1. CeAlSi2 (space group P-3m1): ML-DFT-PBEsol shear modulus 43.0 GPa